Output of a DFT surrogate for known or invented materials.

When largely disordered BeTi on an a-HfO2 substrate is calculated with ML-r²SCAN (remark: a learned potential made the glass), the unrelaxed work of separation is 4.11 J/m^2.

When Na3NbO4 (Pmn21) is calculated with ML-r2SCAN+U, the shear modulus is 16.3 GPa.

When boron arsenide (110) contacted by V3Ir is calculated with ML-r²SCAN, the interface energy per unit area is 1.54 J/m^2.

When Y2WO5(O2) (I4_1/a) is calculated with ML-r2SCAN+rVV10, the estimated E_g is 2.91 eV.